To the reader: each result here is what a machine-learned model estimates the named functional would give, not a calculation or measurement. Some random noise has been added.

If you need the relaxed separation work for the interface between Ag(111) and TaN-ended Ta2N(11-21) (ε-Fe2N structure) containing C at a dose of 4.9e14 cm^-2 (remark: not checked against measurements), ML-r2SCAN gives 1.5 J/m2.
The film-substrate work of separation (including relaxation, with the impurity remaining on the surface where it is more stable) obtained with ML-r2SCAN for TaN-ended Ta2N(11-21) (ε-Fe2N structure) covered first with F at a coverage of 0.56 ML and then with Mo(110) (remark: not checked against measurements) is 0.3 J/m2.
Applied to the interface between Al(111) and MgB-ended aluminium diboride-type MgB2(10-14) containing 7.8e14 atoms/cm² of Cr (remark: this method has passed no lab check, and failed one on pairs that react), ML-r2SCAN+rVV10 gives the relaxed work of separation (impurity left on the energetically preferred surface) as 3.41 J/m².
The ML-r2SCAN functional places the relaxed separation energy per unit area for an interface holding 2.9 atoms of C per square nanometre between Pb(001) and Sn-ended 211 MAX-type Zr2SnC(0001) (remark: not checked against measurements) at 0.34 J/m².
Using ML-r2SCAN+rVV10, we find that the relaxed work of separation (impurity left on the energetically preferred surface) for Y(0001) bonded to polar orthorhombic hafnia-type HfO2(210) with Zr impurities at 2.6e14 cm⁻² in between (remark: this method failed a lab check: a work of adhesion's change between two substrates) is 2.5 J/m².
Checked the ML-r2SCAN film-substrate work of separation (including relaxation, with the impurity remaining on the surface where it is more stable) for an overlayer of Au(001) on Ru-ended RuSi(111) (caesium chloride structure) with 11.9 Si atoms per square nanometre at the buried interface (remark: not checked against measurements) and got about 1.6 J/m2.
For the interface between Ir(111) and O-ended PtCoO2(0001) (delafossite structure) containing S at an areal density of 10.4 nm^-2 (remark: this method has passed no lab check, and failed one on pairs that react), the relaxed adhesion energy (work per area to split the interface, minimized over which surface keeps the impurity) at the ML-r2SCAN+rVV10 level of theory is 0.6 J/m2.
At the ML-r2SCAN+rVV10 level, the interfacial work of separation for Au(111) deposited over 1 ML of S on Ta-ended Ta2N(0001) (ε-Fe2N structure) (remark: this method has passed no lab check, and failed one on pairs that react) is 0.7 J/m².
In the case of WC-ended W2C(110) (ζ-Fe2N structure) covered first with F impurities at 1.2e15 cm⁻² and then with Ca(001) (remark: this method has passed no lab check, and failed one on pairs that react), the relaxed work of separation from ML-r2SCAN+rVV10 is 2.7 J/m².
Density functional theory with ML-r2SCAN+rVV10 puts the relaxed work of separation (impurity left on the energetically preferred surface) for In(101) deposited over S at an areal density of 3.1 nm^-2 on Al-ended V2AlC(0001) (211 MAX structure) (remark: this method has passed no lab check, and failed one on pairs that react) at about 0.7 J/m2.
Turning to the Nb(110)/C49-type HfSi2(111) boundary decorated with an amount of Cr equivalent to 0.80 ML (remark: this method has passed no lab check, and failed one on pairs that react), the ML-r2SCAN+rVV10 relaxed separation work (lower of the values for leaving the impurity on the film or on the substrate) amounts to 4.4 J/m².
When the interface between Bi(0001) and W-ended W2B(001) (CuAl2 structure) containing a sheet density of 8.9e14 O atoms per cm² (remark: not checked against measurements) is treated with ML-r2SCAN, the relaxed work of separation (impurity left on the energetically preferred surface) is 0.5 J/m².
The short answer is that the ML-r2SCAN+rVV10 relaxed interfacial work of separation for a film of Pt(001) on Li2O(110) (antifluorite structure) with O at 0.17 monolayer coverage at the interface (remark: this method failed a lab check: a work of adhesion's change between two substrates) is 1.6 J/m².
The work of separation (relaxed, with the impurity staying on whichever surface gives the lower energy) that ML-r2SCAN assigns to the NiAl(110)/NiSi(111) (MnP structure) junction incorporating F at 0.44 monolayer coverage (remark: not checked against measurements) is about 0.8 J/m².
Checked the ML-r2SCAN+rVV10 relaxed separation energy per unit area for the Cu(111)/trigonal boria-type B2O3(01-11) boundary decorated with 5.1 atoms of S per square nanometre (remark: this method failed a lab check: a work of adhesion's change between two substrates) and got about 0.5 J/m².
The value we adopt for the ML-r2SCAN impurity-modified work of separation of Sn(100) bonded to VC(110) (rock salt structure) with 8.9e14 H atoms per square centimetre in between (remark: not checked against measurements) is 0.3 J/m².
Note that the ML-r2SCAN+rVV10 impurity-modified work of separation for NiAl(110) deposited over an amount of Zr equivalent to 0.62 ML on β-YF3-type YF3(010) (remark: this method failed a lab check: a work of adhesion's change between two substrates) is 1.07 J/m2.
The entry for Pd(001) deposited over S at a coverage of 0.82 ML on rutile-type RuO2(100) (remark: this method has passed no lab check, and failed one on pairs that react) records the ML-r2SCAN+rVV10 relaxed separation energy per unit area as 0.6 J/m2.
